Surrogate-model predictions

- hexagonal chromium aluminum carbide (10$\bar{1}$0)/cubic yttrium antimonide (100): ML-r²SCAN+rVV10 work of separation W$_{sep}$ 1.3 J m⁻²
- B2 SmRh (110)/hexagonal close-packed osmium (0001): ML-r²SCAN+rVV10 work of separation W$_{sep}$ 3.8 J m⁻²
- tetragonal yttrium disilicide (001)/rhombohedral La$_{4}$Ti$_{3}$O$_{12}$ (10$\bar{1}$4): ML-r²SCAN+rVV10 (remark: this method failed a lab check: work of separation) work of separation W$_{sep}$ 1 J m⁻²
- aluminum (001)/Ca-terminated calcium zirconate (010) interface: ML-r²SCAN+rVV10 (remark: this method failed a lab check: a work of adhesion's change between two substrates) work of separation W$_{sep}$ 1.2 J m⁻²